Approximate values: calculated results with some random noise added.

System: an AlOCl/PdS2 heterobilayer (remark: this method failed a lab check: barrier for holes); functional: approximate r2SCAN+rVV10 with HSE06 band edges; valence band lineup (PdS2 measured from AlOCl): about 2.19 eV.
For a GaS/WSi2N4 heterobilayer (remark: this method failed a lab check: barrier for holes), the approximate r2SCAN+rVV10 with HSE06 band edges valence band lineup (WSi2N4 measured from GaS) is about 1.01 eV.
The entry for a WSi2N4/W0.25Mo0.75Te2 heterobilayer (remark: this method failed a lab check: barrier for holes) records the approximate r2SCAN+rVV10 with HSE06 band edges valence band lineup (Mo0.75W0.25Te2 measured from WSi2N4) as 0.66 eV.
Next is InOBr on GaS (remark: this method failed a lab check: barrier for holes), where approximate r2SCAN+rVV10 with HSE06 band edges puts the valence band lineup (GaS measured from InOBr) at about 0.91 eV.
